# Values estimated by a neural network for materials that may not exist

KNa3TcPb9O21 (space group R3), (10-11) surface | an ML model of the study of adsorption in HSE06+D4 (starting from r2SCAN's structures) | F adsorption energy (HSE06+D4): 0.6 eV
HoMn12InO16 (space group Ibam), (010) surface | ML-r2SCAN | E_ads(O) from r2SCAN: 0.9 eV
Ca5ZnSe6 (space group P3), (11-20) surface | ML-RPBE | ΔE_H (RPBE): 1.3 eV
CaHoCrTiO6 (space group Pc), (010) surface | an ML model of the study of adsorption in HSE06 (starting from r2SCAN's structures) | adsorption energy E_ads of H at the HSE06 level: -0.8 eV
Ac2CrO6 (space group C2/c), (110) surface | an ML model of the study of adsorption in HSE06 (starting from r2SCAN's structures) | adsorption energy E_ads of H at the HSE06 level: -1.4 eV
SrPd10Cu18Zn3 (space group P4_2/nnm), (111) surface | ML-RPBE | ΔE_H (RPBE): -0.4 eV
Cs3KAu2Sb2 (space group Pm), (010) surface | ML-r2SCAN | E_ads(O) from r2SCAN: 0.3 eV
Cu2FeGaS4 (space group P2221), (021) surface | an ML model of the study of adsorption in HSE06 (starting from r2SCAN's structures) | adsorption energy E_ads of C at the HSE06 level: 4.2 eV
Ir5GaSn2 (space group I4/mcm), (100) surface | ML-BEEF-vdW, on RPBE's structures | H adsorption energy (BEEF-vdW): -0.5 eV
CaTa3N4 (space group Cmmm), (010) surface | an ML model of the study of adsorption in HSE06+D4 (starting from r2SCAN's structures) | H adsorption energy (HSE06+D4): -0.6 eV
Cu2PAlTe4 (space group I-4), (100) surface | ML-r2SCAN | E_ads(H) from r2SCAN: -0.2 eV
NiPd2Te6 (space group P-31m), (11-21) surface | ML-RPBE | ΔE_H (RPBE): 0.3 eV
GaPd2Si (space group Cmcm), (201) surface | an ML model of the study of adsorption in HSE06+D4 (starting from r2SCAN's structures) | H adsorption energy (HSE06+D4): -0.4 eV
Ba2ZnGe2 (space group C2/m), (11-2) surface | ML-BEEF-vdW, on RPBE's structures | ΔE_COOH* (BEEF-vdW): -1.3 eV
LaRhBN (space group P4/nmm), (001) surface | ML-RPBE | ΔE_O (RPBE): -0.2 eV
ScS (space group Pmmn), (031) surface | ML-RPBE | ΔE_N (RPBE): -1.6 eV
Ni2PtSn4 (space group R-3m), (11-20) surface | an ML model of the study of adsorption in HSE06 (starting from r2SCAN's structures) | E_ads of CO (HSE06): -1.4 eV
Ba8Ir2Au (space group C2/m), (112) surface | ML-RPBE | RPBE-calculated adsorption energy E_ads for CH3: 0.6 eV
W3MoSe2S6 (space group P-6m2), (11-22) surface | ML-RPBE | ΔE_H (RPBE): -0.6 eV
Y2Rh2Nb (space group C2/c), (110) surface | an ML model of the study of adsorption in HSE06 (starting from r2SCAN's structures) | adsorption energy E_ads of H at the HSE06 level: -0.9 eV
Ni3Fe4B4 (space group Immm), (010) surface | ML-RPBE | RPBE-calculated adsorption energy E_ads for OH: -0.4 eV
NbPd4 (space group Imma), (105) surface | ML-RPBE | ΔE_S (RPBE): -1.8 eV
TaCo3 (space group Pm-3m), (210) surface | ML-r2SCAN | *OH adsorption energy ΔE from r2SCAN: -1.6 eV
Ag3F4 (space group P6_3/m), (10-10) surface | an ML model of the study of adsorption in HSE06 (starting from r2SCAN's structures) | adsorption energy E_ads of S at the HSE06 level: 0.7 eV
Y3HfN4 (space group Cmmm), (201) surface | an ML model of the study of adsorption in HSE06 (starting from r2SCAN's structures) | adsorption energy E_ads of O at the HSE06 level: -0.3 eV
AgCa2InTe4 (space group I-42m), (001) surface | ML-r2SCAN | *NH3 adsorption energy ΔE from r2SCAN: -1.0 eV
Fe4RhSi (space group P4/mmm), (101) surface | an ML model of the study of adsorption in HSE06+D4 (starting from r2SCAN's structures) | HSE06-D4 adsorption energy of OH: -1.0 eV
Ca2Pd (space group I4/mmm), (110) surface | ML-RPBE | ΔE_C (RPBE): 3.0 eV
Al3Mo (space group Cmmm), (001) surface | ML-r2SCAN | E_ads(N) from r2SCAN: -1.4 eV
Ni3SnNa2 (space group Cmcm), (100) surface | an ML model of the study of adsorption in HSE06 (starting from r2SCAN's structures) | adsorption energy E_ads of N at the HSE06 level: 0.1 eV
Pr3Ta3Al2H6 (space group Fmmm), (001) surface | an ML model of the study of adsorption in HSE06+D4 (starting from r2SCAN's structures) | HSE06-D4 adsorption energy of H2O: -0.9 eV
Y3InS (space group Cmcm), (010) surface | ML-r2SCAN | *NH2 adsorption energy ΔE from r2SCAN: -2.0 eV